A fitted model's guesses for materials that may not exist

We ran ML-r²SCAN+U on the (0001) surface plane of F6 Ni1 Rb1 Rh1 [P312] (from the bulk band edges) and found that its ionization energy is 4.4 eV.
We ran ML-HSE06 on the (130) surface of Ta2MnSnO6 [Imm2] (from the bulk band edges) and found that its ionization energy is 5.9 eV.